Estimates for ideal, clean interfaces

ML-estimated r2SCAN+rVV10 predicts that Ca(111) [Fm-3m] covered by Pt6Si5(001) [P2_1/m] has a work of separation of 2.9 J/m².

ML-estimated r2SCAN+rVV10 gives Im-3m Ta(100) on P21/c ZrO2(110) (remark: this method failed a lab check: work of separation) a work of separation of 2.2 J/m².

ML-estimated r2SCAN+rVV10 predicts that Fm-3m CdF2(110) on F-43m BN(110) has a work of separation of 0.96 J/m².

ML-estimated r2SCAN+rVV10 predicts that Fm-3m Cu(111) on Fm-3m HfB12(100) has a work of separation of 3.32 J/m².